- KNb0.5Ta0.5O3/SrSnO3 heterostructure, pseudomorphic on Ba0.5Sr0.5Zr0.75Hf0.25O3(001): an ML model of a dielectric-dependent hybrid+SOC (remark: this method failed a lab check) electron barrier from the first layer into the second 0.24 eV
- KTaO3/Sr0.5Ba0.5TiO3 heterostructure, pseudomorphic on KTa0.25Nb0.75O3(001): an ML model of a dielectric-dependent hybrid+SOC (remark: this method failed a lab check) electron barrier from the first layer into the second -0.11 eV